glassy S$_{0.82}$Ge$_{0.08}$Al$_{0.06}$Se$_{0.04}$ was studied in ML-r²SCAN+D3 (remark: a learned potential made the glass), where its formation energy equals -0.13 eV/atom.

glassy Ta$_{0.53}$Si$_{0.26}$La$_{0.21}$O$_{x}$ was studied in ML-r²SCAN (remark: a learned potential made the glass), where its formation energy equals -3.12 eV/atom.

Within ML-r²SCAN+D3, glassy Se$_{0.48}$S$_{0.39}$Sb$_{0.1}$Ge$_{0.03}$ (remark: a learned potential made the glass) is found to have a formation energy of 0.03 eV/atom.

glassy As$_{0.72}$Sb$_{0.28}$ was studied in ML-r²SCAN+D3 (remark: a learned potential made the glass), where its formation energy equals 0.01 eV/atom.

Within ML-r²SCAN, glassy gallium scandium yttrium oxynitride (Ga$_{0.58}$Sc$_{0.29}$Y$_{0.13}$O$_{1.054}$N$_{0.297}$) (remark: a learned potential made the glass) is found to have a formation energy of -2.38 eV/atom.

amorphous Si74Sr20Al6 oxynitride with 25% N was studied in ML-r²SCAN (remark: a learned potential made the glass), where its formation energy equals -2.51 eV/atom.

glassy La$_{0.45}$Y$_{0.4}$Si$_{0.15}$O$_{x}$ was studied in ML-r²SCAN (remark: a learned potential made the glass), where its formation energy equals -3.47 eV/atom.

Within ML-r²SCAN, amorphous Y48Si31Mo21 oxide (remark: a learned potential made the glass) is found to have a formation energy of -3.17 eV/atom.

Within ML-r²SCAN+D3, glassy Se$_{0.58}$Sb$_{0.16}$Ge$_{0.15}$Si$_{0.11}$ (remark: a learned potential made the glass) is found to have a formation energy of -0.23 eV/atom.

Within ML-r²SCAN+D3, amorphous As9Ge16Se39S36 (remark: a learned potential made the glass) is found to have a formation energy of -0.11 eV/atom.

amorphous P71Sc29 oxide was studied in ML-r²SCAN (remark: a learned potential made the glass), where its formation energy equals -2.86 eV/atom.

Within ML-r²SCAN+D3, glassy As$_{0.43}$Se$_{0.35}$Te$_{0.11}$Ga$_{0.06}$Al$_{0.05}$ (remark: a learned potential made the glass) is found to have a formation energy of -0.12 eV/atom.

glassy S$_{0.49}$Sb$_{0.44}$Se$_{0.07}$ was studied in ML-r²SCAN+D3 (remark: a learned potential made the glass), where its formation energy equals -0.17 eV/atom.

Within ML-r²SCAN, glassy Si$_{0.81}$Y$_{0.11}$Ti$_{0.04}$Ta$_{0.04}$O$_{x}$ (remark: a learned potential made the glass) is found to have a formation energy of -3.02 eV/atom.

amorphous Si56Ta22Y22 oxynitride with 8% N was studied in ML-r²SCAN (remark: a learned potential made the glass), where its formation energy equals -2.94 eV/atom.

Within ML-r²SCAN, amorphous Al58La36Ta6 oxide (remark: a learned potential made the glass) is found to have a formation energy of -3.35 eV/atom.

Within ML-r²SCAN, glassy Si$_{0.41}$Mg$_{0.39}$Ta$_{0.2}$O$_{x}$ (remark: a learned potential made the glass) is found to have a formation energy of -2.94 eV/atom.

Within ML-r²SCAN, amorphous Si87Co13 oxide (remark: a learned potential made the glass) is found to have a formation energy of -2.82 eV/atom.

Within ML-r²SCAN, glassy lanthanum silicon oxynitride (La$_{0.51}$Si$_{0.49}$O$_{1.496}$N$_{0.166}$) (remark: a learned potential made the glass) is found to have a formation energy of -3.18 eV/atom.

Within ML-r²SCAN+D3, amorphous Ge19Sb17As6Ga58 (remark: a learned potential made the glass) is found to have a formation energy of -0.26 eV/atom.

glassy aluminum yttrium oxynitride (Al$_{0.86}$Y$_{0.14}$O$_{0.75}$N$_{0.5}$) was studied in ML-r²SCAN (remark: a learned potential made the glass), where its formation energy equals -2.40 eV/atom.

Within ML-r²SCAN, amorphous Mg45Si42Ti13 oxide (remark: a learned potential made the glass) is found to have a formation energy of -2.97 eV/atom.

Within ML-r²SCAN+D3, glassy S$_{0.5}$Si$_{0.38}$Ga$_{0.12}$ (remark: a learned potential made the glass) is found to have a formation energy of -0.42 eV/atom.

Within ML-r²SCAN+D3, glassy Te$_{0.44}$Ga$_{0.43}$Se$_{0.13}$ (remark: a learned potential made the glass) is found to have a formation energy of -0.36 eV/atom.

glassy Al$_{0.52}$Mg$_{0.3}$La$_{0.14}$Si$_{0.04}$O$_{x}$ was studied in ML-r²SCAN (remark: a learned potential made the glass), where its formation energy equals -3.14 eV/atom.

Within ML-r²SCAN, glassy Al$_{0.52}$Si$_{0.31}$La$_{0.17}$O$_{x}$ (remark: a learned potential made the glass) is found to have a formation energy of -3.19 eV/atom.

glassy silicon scandium oxynitride (Si$_{0.6}$Sc$_{0.4}$O$_{0.996}$N$_{0.536}$) was studied in ML-r²SCAN (remark: a learned potential made the glass), where its formation energy equals -2.50 eV/atom.

glassy Ge$_{0.52}$Te$_{0.48}$ was studied in ML-r²SCAN+D3 (remark: a learned potential made the glass), where its formation energy equals 0.06 eV/atom.

Within ML-r²SCAN+D3, glassy Se$_{0.87}$As$_{0.13}$ (remark: a learned potential made the glass) is found to have a formation energy of 0.06 eV/atom.

glassy silicon aluminum yttrium oxynitride (Si$_{0.53}$Al$_{0.31}$Y$_{0.16}$O$_{1.24}$N$_{0.35}$) was studied in ML-r²SCAN (remark: a learned potential made the glass), where its formation energy equals -2.66 eV/atom.

amorphous Ga20S15Se65 was studied in ML-r²SCAN+D3 (remark: a learned potential made the glass), where its formation energy equals -0.23 eV/atom.

amorphous Si88La8Ta4 oxide was studied in ML-r²SCAN (remark: a learned potential made the glass), where its formation energy equals -2.98 eV/atom.